Machine-learned estimates follow: all values approximate what the named method would give, and none is a calculation or measurement. Some random noise has been added.

Property: total binding energy (fully separated minus clustered, neutral charge states throughout); system: the C3InV complex in Si (Fd-3m); ML-HSE06 value: about 2.69 eV.
We consider a monovacancy with one C substituted in its first shell in Ge after capturing an extra Cl atom between lattice sites (remark: all defects neutral), for which the ML-HSE06 binding energy of the added interstitial is about 3.2 eV.
Going by ML-HSE06, the pairwise binding energy for the nearest-neighbour pair of one Al atom in place of a host Ge atom and the Ta interstitial in SiGe (F-43m) (remark: all defects neutral) should be 1.9 eV.
In the case of a pair of adjacent defects in zinc-blende GaP comprising the Mn_Ga substitutional defect and the Zn_Ga substitutional defect, the binding energy (energy released when two neutral defects form a neutral pair) from ML-HSE06 is 0.74 eV.
Q: What is the ML-r2SCAN relaxed separation work (lower of the values for leaving the impurity on the film or on the substrate) for the Au(111)/delafossite-type PdCoO2(01-12) junction incorporating 1.0e15 atoms/cm² of Cl (remark: not checked against measurements)? A: 0.9 J/m².
Next is the W_Si substitutional defect immediately neighbouring the Al_Ge substitutional defect in SiGe, ordered as zinc blende (the real alloy is random), where ML-HSE06 puts the binding energy (energy released when two neutral defects form a neutral pair) at -0.13 eV.
If you need the dopant segregation energy for a single Cr interstitial at an interface site in the TiSe/Si(001) stack (remark: an idealized interface), ML-r2SCAN gives -0.6 eV.
Property: segregation energy per dopant atom; system: an interstitial Ti atom sitting between the Bi film and the Ge(001) surface (remark: an idealized interface); ML-r2SCAN value: -0.99 eV.
The ML-r2SCAN+rVV10 functional places the work of separation (relaxed, with the impurity staying on whichever surface gives the lower energy) for the La(111)/Ti-ended TiB2(0001) (aluminium diboride structure) junction incorporating S impurities at 4.2e14 cm⁻² (remark: this method has passed no lab check, and failed one on pairs that react) at 2.5 J/m².
Here the binding energy (energy released when two neutral defects form a neutral pair) for monolayer MoSe2 with the As-on-Mo substitution sitting right next to the Ta adatom is given by ML-HSE06 as 3.3 eV.
